Estimates, from a fitted model

Columns: ML-estimated volume per atom [Å^3]; ML-estimated Debye temperature Θ_D [K]; ML-estimated incompressibility [GPa]; ML-estimated thermal conductivity [W m⁻¹ K⁻¹]
CaCuSbHO<sub>5</sub> | 11.26 438 101 3.78
SmGaGe<sub>2</sub>O<sub>7</sub> | 12.48 438 133 3.06
ScI<sub>3</sub>F<sub>6</sub> | 21.6 167 16.8 1.17
CuH<sub>12</sub>I<sub>4</sub>N<sub>2</sub>O<sub>2</sub> | 14.69 183 14.6 1.00
Ni0.1S2Rh0.9 | 15.87 339 119 4.73
Ba5V2O10 | 17.31 294 63 1.60
Ba<sub>4</sub>Sr<sub>9</sub>Bi<sub>9</sub> | 42.0 159 27.0 1.28
ZnGaF5·2H2O | 9.68 386 44.6 2.01
NdCoNi<sub>2</sub>B<sub>2</sub> | 11.99 457 168 14.7
CsMnCO<sub>3</sub>F | 15.42 317 53 1.38
Cu<sub>6</sub>As<sub>4</sub>Se<sub>9</sub> | 21.6 227 54 1.80
Ca5H8Cl4 | 14.91 409 38.4 3.61
Ba<sub>3</sub>NaTaO<sub>6</sub> [R-3c] | 16.47 306 84 1.14
Li<sub>2</sub>Co<sub>0.97</sub>B<sub>0.03</sub>Mo<sub>2</sub>O<sub>8</sub> [P-1] | 12.10 397 66 2.17
K3HoGe2O7 | 16.42 357 64 1.93
CeCo4N12 | 11.22 502 110 11.2